Task: estimate the ML-r²SCAN+rVV10 with HSE06 band edges result for Bi<sub>2</sub>Te<sub>2</sub>Se(0001) covered by TiO<sub>2</sub>(110) [P4<sub>2</sub>/mnm].
Answer: ΔE<sub>v</sub> (TiO<sub>2</sub> relative to Bi<sub>2</sub>Te<sub>2</sub>Se) -2.6 eV

Task: estimate the ML-DD-RSH-CAM with spin-orbit coupling result for BaAgTeBr (P4/nmm, tetragonal).
Answer: predicted VBM–CBM gap 2.6 eV

Task: estimate the ML-HSE06 with spin–orbit coupling result for the interface of In<sub>0.375</sub>Al<sub>0.3125</sub>Ga<sub>0.3125</sub>As with In<sub>0.5</sub>Ga<sub>0.5</sub>As<sub>0.25</sub>P<sub>0.3125</sub>Sb<sub>0.4375</sub>, strained to InP (001) (remark: this method failed a lab check).
Answer: ΔE<sub>v</sub> (In<sub>0.375</sub>Al<sub>0.3125</sub>Ga<sub>0.3125</sub>As relative to In<sub>0.5</sub>Ga<sub>0.5</sub>As<sub>0.25</sub>P<sub>0.3125</sub>Sb<sub>0.4375</sub>) -0.5 eV

Q: What does ML-r²SCAN+rVV10 give for Pm-3m SrMg(110) on R-3m Bi2Te3(0001) (remark: this method failed a lab check)?
A: The ideal work of separation (W<sub>sep</sub>) is 1.3 J m-2.

Q: What does ML-r²SCAN with HSE06 band edges give for a N-for-O substitution (N<sub>O</sub>) in Ba<sub>3</sub>Al<sub>2</sub>TeO<sub>5</sub> (P1, triclinic) (remark: further charges may be stable)?
A: The (1+/0) level relative to the valence band maximum is 0.4 eV.

Task: estimate the ML-r²SCAN+rVV10 with HSE06 band edges result for CaTiO<sub>3</sub>(001) with a Ta(110) overlayer.
Answer: Schottky barrier to the conduction band 0.0 eV

Q: What does ML-DFT-r2SCAN give for NaAlCu2B2 (P321)?
A: The heat of formation is 0.0 eV per atom.

Q: What does ML-r²SCAN+rVV10 with HSE06 band edges give for Si-terminated La<sub>2</sub>SiO<sub>5</sub>(010) with a Cr(110) overlayer?
A: The Schottky barrier to the conduction band is 1.8 eV.

Task: estimate the ML-DFT-r2SCAN result for HfScZn<sub>2</sub>PtAu<sub>8</sub> (F-43m, cubic).
Answer: shear modulus μ 28 GPa

Q: What does ML-DFT-r2SCAN give for Cr in Cu at 900 K?
A: The grain boundary segregation free energy is -0.3 eV.

Q: What does ML-DFT-r2SCAN give for Rb<sub>2</sub>CuF<sub>6</sub> (I4/mmm, tetragonal)?
A: The conduction-band effective mass is 8 mₑ.

Q: What does ML-DFT-HSE06 give for K<sub>3</sub>La<sub>3</sub>CeS<sub>8</sub> (R-3m, rhombohedral)?
A: The predicted VBM–CBM gap is 2.6 eV.

Q: What does ML-DFT-r2SCAN give for Ca3Ga2N4 (P21/c)?
A: The hole effective mass m<sub>h</sub>* is 1.7 mₑ.

Task: estimate the ML-DFT-r2SCAN result for a single ruthenium impurity atom in Zn (Im-3m, cubic).
Answer: enthalpy of dissolution of the solute from its elemental form -0.1 eV

Q: What does ML-r²SCAN+rVV10 with HSE06 band edges give for BaNiF<sub>6</sub>(10-10) covered by BaCl<sub>2</sub>(001)?
A: The ΔE<sub>v</sub> (BaCl<sub>2</sub> relative to BaNiF<sub>6</sub>) is 2.7 eV.

Q: What does ML-r²SCAN+U give for LiMnO(PO<sub>4</sub>) (P-1, triclinic)?
A: The hole effective mass m<sub>h</sub>* is 4 mₑ.

Task: estimate the ML-HSE06 on a learned potential's paths result for O<sub>i</sub> migration in BaAl<sub>2</sub>O<sub>4</sub> (Cmcm, orthorhombic) (ion charge: -2, path: the easiest).
Answer: barrier height for migration 0.7 eV

Task: estimate the ML-DFT-HSE06 result for a (013)-oriented Sr<sub>3</sub>AlSb<sub>3</sub> surface (Pnma, orthorhombic) (from the bulk band edges).
Answer: valence band maximum below the vacuum level 3.5 eV

Q: What does ML-DFT-r2SCAN give for Ca11Cu2Re6O30F10 (P63cm)?
A: The heat of formation is -2.7 eV per atom.

Task: estimate the ML-DFT-r2SCAN result for BaHfSi3O9 (I4/mmm) (remark: without LO-TO splitting).
Answer: maximum zone-center phonon frequency (no LO-TO splitting) 1132 cm-1

Task: estimate the ML-r²SCAN with HSE06 band edges result for Ta<sub>3</sub>B<sub>4</sub> on top of Si(001), with Pd segregated at the interface (remark: this method failed a lab check).
Answer: Schottky barrier to the conduction band 0.6 eV

Task: estimate the ML-r²SCAN+rVV10 result for Cs<sub>2</sub>(N<sub>3</sub>)I (Ima2, orthorhombic).
Answer: conduction-band effective mass 0.9 mₑ

Task: estimate the ML-r²SCAN+rVV10 result for amorphous niobium strontium zirconium oxide (Nb<sub>0.76</sub>Sr<sub>0.17</sub>Zr<sub>0.07</sub>O<sub>2.21</sub>) (remark: a learned potential made the glass).
Answer: energy of formation ΔE<sub>f</sub> -3.0 eV per atom

Q: What does ML-DFT-r2SCAN give for EuIr<sub>3</sub>P<sub>2</sub> (P6/mmm, hexagonal)?
A: The Drude plasma frequency is 3.1 eV.

Q: What does ML-r²SCAN+rVV10 give for Pm-3m TmMg(100) on I41/a ZrGeO4(001) (remark: this method failed a lab check)?
A: The ideal work of separation (W<sub>sep</sub>) is 3.4 J m-2.

Task: estimate the ML-DFT-HSE06 result for LuInO<sub>3</sub> (Pnma, orthorhombic).
Answer: clamped-ion dielectric permittivity ε(∞) 4.1

Task: estimate the ML-DFT-PBEsol result for MgNiIr (Imma).
Answer: B<sub>0</sub> 182 GPa

Q: What does ML-DFT-HSE06 give for Bi<sub>2</sub>(PO<sub>3</sub>)<sub>2</sub>(PO<sub>4</sub>) (C2/c, monoclinic)?
A: The heat of formation is -2.0 eV per atom.

Q: What does ML-DFT-r2SCAN give for Ca<sub>3</sub>Pt<sub>7</sub>Cu<sub>2</sub> (Cc, monoclinic)?
A: The B<sub>0</sub> is 146 GPa.

Q: What does ML-DFT-r2SCAN give for ScSbO<sub>3</sub> (Pnma, orthorhombic)?
A: The ε<sub>elec</sub> from r2SCAN is 5.6.

Q: What does ML-DFT-r2SCAN give for a (112)-oriented Ca<sub>5</sub>Al<sub>3</sub>CuGeB<sub>12</sub> surface (Immm, orthorhombic)?
A: The E<sub>vac</sub> − E<sub>F</sub> is 3.4 eV.

Task: estimate the ML-DFT-r2SCAN result for amorphous aluminum sodium oxide (Al<sub>0.83</sub>Na<sub>0.17</sub>O<sub>1.33</sub>) (remark: a learned potential made the glass).
Answer: low-frequency dielectric constant 8